Estimated by a model fitted to DFT

[ML-predicted hybrid DFT (HSE06)] 4H-SiC, B_C-S_Si pair: pair binding energy for (B_C–S_Si)⁰ from B_C⁻¹ + S_Si⁺¹ (> 0 is attractive) = 1.56 eV
[ML-estimated hybrid DFT (HSE06)] monoclinic ZrO2, La_Zr-Mo_Zr pair: pair binding energy for (La_Zr–Mo_Zr)⁻¹ from La_Zr⁻¹ + Mo_Zr⁰ (> 0 is attractive) = 0.15 eV